Surrogate-model predictions

Formula, Symmetry, System, Theory, Remark, Result
4H-SiC, -, nearest-neighbour configuration of the Cu_i defect and a single Ge atom replacing Si, surrogate HSE06, -, binding energy in the neutral charge state 0.05 eV
HfO2, Pca21, complex of the Cr interstitial and one Ca atom in place of a host Hf atom at nearest-neighbour separation, estimated HSE06, shallow levels aren't counted, +3/+2 thermodynamic level (from VBM) 0.23 eV
tetragonal SrTiO3, I4/mcm, single F interstitial adjacent to the Ag-on-Ti substitution, surrogate HSE06, -, binding energy of the pair in charge state -4 0.22 eV
zinc-blende InP, F-43m, Zn on the In sublattice immediately neighbouring the Co interstitial, ML-estimated HSE06, -, binding energy in the neutral charge state 1.88 eV
rock-salt MgO, -, B_Mg-Zr_Mg complex, surrogate HSE06, -, binding energy evaluated at the conduction band's bottom 1.92 eV
hexagonal La2O3, P-3m1, C_i interstitial next to a Cr_i interstitial, estimated HSE06, shallow levels aren't counted, ε(+2/+1) referenced to the valence band edge 2.85 eV
α-quartz SiO2, -, As replacing an O atom paired with interstitial K, ML-HSE06, -, complex binding energy for total charge -2 0.44 eV
W, Im-3m, "P(W) diffusing via V(W), bcc", ML-predicted r2SCAN, -, migration enthalpy 1.98 eV
monoclinic ZrO2, -, Sn in interstitial configuration carrying total charge +2, estimated r2SCAN, -, energy barrier for diffusion (excluding formation) 2.41 eV
c-In2O3, -, Ni substituting for In and Hf substituting for In side by side, ML-HSE06, shallow levels aren't counted, transition level above valence band (+1/0) 0.89 eV
corundum (Al2O3), -, Fe on Al's site next to interstitial H, surrogate HSE06, shallow levels aren't counted, ε(+2/+1) − E_V 0.7 eV
β-Ga2O3, -, Mn-on-Ga substitution as a nearest neighbour of the F_O substitutional defect, surrogate HSE06, -, binding energy (positive if they attract) (Fermi level at the conduction band's bottom) 0.63 eV
ZrN, Fm-3m, "substitutional Zn on the Zr sublattice diffusing with a Zr vacancy, rock-salt", ML-predicted r2SCAN, -, activation energy for migration 3.45 eV
β-Si3N4, P63/m, Mn at an interstitial site and C occupying one N site on neighbouring sites, surrogate HSE06, shallow levels aren't counted, E_C − ε(+1/0) 3.24 eV
"Hf0.5Zr0.5O2 in hafnia's polar orthorhombic form, with Hf and Zr in alternate (001) planes", -, Ge on Zr's site next to Se on O's site, estimated HSE06, shallow levels aren't counted, transition level above valence band (+8/+6) 0.38 eV
HfSiO4, -, "Ar_i [0], zircon-type", ML-predicted HSE06, -, kinetic barrier to long-range diffusion 0.16 eV
Si2N2O, Cmc21, La on Si's site next to P on Si's site, surrogate HSE06, -, binding energy (positive if they attract) (between neutral defects) 5.08 eV
diamond cubic Si, -, substitutional Se on the Si sublattice beside Sb at a Si site, ML-predicted HSE06, shallow levels aren't counted, position of the +1/0 level above the VBM 1.02 eV
TaN, -, "Si(N) diffusing via V(N), WC-type", surrogate r2SCAN, -, migration energy 5.35 eV
hexagonal BN, -, single B vacancy and Sb at a site normally held by B side by side, ML-estimated HSE06, -, binding energy of the pair in charge state +2 2.94 eV
argutite (GeO2), -, Cd_Ge-Y_Ge complex, ML-HSE06, -, charge-conserving binding energy for Cd_Ge(0) + Y_Ge(0) → Cd_Ge–Y_Ge(0) 0.85 eV
diamond-cubic Ge, -, nearest-neighbour pair of substitutional Bi on the Ge site and one Cl atom in an interstitial position, surrogate HSE06, -, charge-conserving binding energy for Bi_Ge(+1) + Cl_i(0) + e⁻ → Bi_Ge–Cl_i(0) 0.41 eV
ZrSiO4, I41/amd, 1NN complex of the Mg_Si substitutional defect with B at a site normally held by Si, ML-estimated HSE06, -, binding energy (positive if they attract) (B_Si(+1) + Mg_Si(+1) → B_Si–Mg_Si(+2)) 1 eV
cuprite Cu2O, -, Al on Cu's site next to Zn on Cu's site, ML-HSE06, shallow levels aren't counted, thermodynamic charge transition level (+1/0) from the valence band 1.63 eV